U4Os7Si6 (Im-3m) | ML-r2SCAN | mean interband ε2 from 800 to 2500 nm 32.7
K2MgTe2S6 (No. 14) | ML-r2SCAN + spin-orbit coupling | r2SCAN gap with the coupling 2.05 eV